Surrogate-model predictions (not first-principles results).

According to ML-r2SCAN meta-GGA, the Hf-Rh-Ir-Pt compound Hf2Rh3Ir3Pt4 (P2/m, No. 10) has a speed of sound (transverse waves) of 2.74 km/s.
At the ML-r2SCAN meta-GGA level, indium(III) phosphite (P63/m, No. 176) shows a speed of sound (transverse waves) of 2.05 km/s.